Approximate values: calculated results with some random noise added.

The entry for substitutional N on the Ge site at the GaAs/Ge(001) interface (sheet concentration of 1.55×10¹⁴ atoms/cm²) records the approximate DFT (r2SCAN) energy at the substitutional site in the second Ge atomic layer relative to the main interface site as about -0.06 eV.
The predicted energy of an interstitial in bulk Al0.25Ga0.75As relative to the main interface site for H as an interstitial at the interface of Al0.25Ga0.75As on GaAs(001) (1.56×10¹⁴ per cm²), using approximate hybrid DFT (HSE06), is about 0.01 eV.
[approximate hybrid DFT (HSE06)] The substitutional impurity energy in the bulk of the silicon, referenced to the principal interfacial site for In_Ge or In_Si at the Si0.5Ge0.5/Si(001) interface (sheet concentration of 1.69×10¹⁴ atoms/cm²) (remark: the alloy is an ordered stand-in) is about 0.31 eV.
Density functional theory with approximate hybrid DFT (HSE06) puts the substitutional impurity energy in the bulk of the silicon, referenced to the principal interfacial site for Al_Ge or Al_Si at the Si0.5Ge0.5/Si(111) interface (sheet concentration of 1.95×10¹⁴ atoms/cm²) (remark: the alloy is an ordered stand-in) at about 0.32 eV.
Here the E_rel of an interstitial in bulk Si vs. the main interface site for the Si0.75Ge0.25/Si(001) interface containing Cu interstitials (sheet concentration of 1.69×10¹⁴ atoms/cm²) (remark: the alloy is an ordered stand-in) is given by approximate hybrid DFT (HSE06) as 0.11 eV.
If approximate DFT (r2SCAN) is used for the AlAs/GaAs(001) heterojunction with an interfacial Cu interstitial (sheet concentration of 1.56×10¹⁴ atoms/cm²), the resulting E(interstitial at interface) − E(main interface site) is about -0.05 eV.
For reference, the approximate DFT (r2SCAN) ΔE vs. main interface site (Si site, atomic layer 5 of Si) for Se_Ge or Se_Si at the Si0.5Ge0.5/Si(110) interface (sheet concentration of 1.19×10¹⁴ atoms/cm²) (remark: the alloy is an ordered stand-in) is about 0.0 eV.
